Machine-learning estimates, not calculations

ML-HSE06 gives the Na_Si-V_O pair in alpha-quartz SiO2 a binding energy (attraction positive) for Na_Si(-1) + v_O(0) → Na_Si–v_O(-1) of 5.06 eV.
ML-estimated HSE06 predicts that the nearest-neighbour pair of a single Ga vacancy and Mo occupying one Ga site in β-Ga2O3 has a pair binding energy for a Fermi level at the host's own trapped hole's level of -1 eV.